Rough figures, taken from calculations and perturbed at random.

[approximate r2SCAN+rVV10 with HSE06 band edges] The electron barrier for cubic HfO₂(110) contacted by pyrite-type PdAs₂(110) (remark: this method failed a lab check: a barrier's change between two metals on one substrate) is about 1.5 eV.
At the approximate r2SCAN+rVV10 with HSE06 band edges level, the electron barrier for monoclinic ScTaO₄(111̄) contacted by orthorhombic Pt₃Ge₂(001) (remark: this method failed a lab check: a barrier's change between two metals on one substrate) is 1.43 eV.
With approximate r2SCAN with HSE06 band edges, the electron barrier for NiBi2 on c-BN(001) (remark: this method failed its lab check) is about 2.4 eV.
We report the approximate r2SCAN+rVV10 with HSE06 band edges electron barrier for orthorhombic GeAsSe(001) contacted by rhombohedral Y₂C(101̄4) (remark: this method failed a lab check: a barrier's change between two metals on one substrate) as about 1.63 eV.
For the electron barrier of a TiZn₃/AlGaN₂(0001) stack (remark: this method failed its lab check), approximate r2SCAN with HSE06 band edges yields 1.73 eV.
The short answer is that the approximate r2SCAN+rVV10 with HSE06 band edges electron barrier for tetragonal InGaP₂(100) [zincblende (110)] contacted by cubic Co₂MnSi(110) (remark: this method failed a lab check: a barrier's change between two metals on one substrate) is about 0.76 eV.
Going by approximate r2SCAN+rVV10 with HSE06 band edges, the electron barrier for orthorhombic BaCO₃(100) contacted by tetragonal Ta₃B₂(111) (remark: this method failed a lab check: a barrier's change between two metals on one substrate) should be about 2.32 eV.
Property: electron barrier; system: the TiC(100)/monolayer MoSe₂ junction (remark: this method failed a lab check: a barrier's change between two contacts, against spectra); approximate r2SCAN+rVV10 with HSE06 band edges value: about 0.75 eV.
Applied to an ErS/CdS(0001) stack (remark: this method failed its lab check; 4f levels left out), approximate r2SCAN with HSE06 band edges gives the electron barrier as about -0.38 eV.
Approximate r2SCAN with HSE06 band edges | a Ga/O-terminated diamond(111) stack (remark: this method failed its lab check) | electron barrier | 3.7 eV
Entry for a NbB₂/CdS(0001) stack (remark: this method failed a lab check: a barrier's change between two contacts on one III–V crystal; this method failed a lab check: a barrier's change between two nitrides or other such compounds on Si or Ge): approximate r2SCAN with HSE06 band edges electron barrier = about 0.1 eV.
The short answer is that the approximate r2SCAN with hybrid band edges electron barrier for amorphous BeZrO3 on GaN (remark: a learned potential made the glass; this method failed a lab check: barrier for electrons) is about 1.48 eV.
Based on approximate r2SCAN+rVV10 with HSE06 band edges, the electron barrier for tetragonal Bi₂O₂Te(103) contacted by L12 ThRh₃(110) (remark: this method failed a lab check: a barrier's change between two metals on one substrate) is estimated at -0.1 eV.
Evaluating the electron barrier for cubic BAs(100) contacted by β-Mo₂N(001) (remark: this method failed a lab check: a barrier's change between two metals on one substrate) with approximate r2SCAN+rVV10 with HSE06 band edges gives about 1.4 eV.
According to approximate r2SCAN with HSE06 band edges, the electron barrier for PtGe2 on InGaAs2(110) (remark: this method failed a lab check: a barrier's change between two contacts on one III–V crystal; this method failed a lab check: a barrier's change between two nitrides or other such compounds on Si or Ge) equals about -0.23 eV.
As for Mo on AlSb(001) (remark: this method failed a lab check: a barrier's change between two contacts on one III–V crystal; this method failed a lab check: a barrier's change between two nitrides or other such compounds on Si or Ge), the electron barrier with approximate r2SCAN with HSE06 band edges comes out at 0.98 eV.
At the approximate r2SCAN+rVV10 with HSE06 band edges level, the electron barrier for antiperovskite K₃OI(100) contacted by C15 LuIr₂(100) (remark: this method failed a lab check: a barrier's change between two metals on one substrate) is -0.4 eV.
